| Compound | Method | Remark | Result |
|---|---|---|---|
| melt-quenched amorphous Ge9Sb53Se38 | ML-r2SCAN | a learned potential made the glass | static dielectric constant 33.0 |
| Ta2O5 (111) (B-type pentoxide type) covered by Bi (0001) | ML-r2SCAN+rVV10 | this method failed a lab check | work of interfacial separation per unit area 0.31 J m-2 |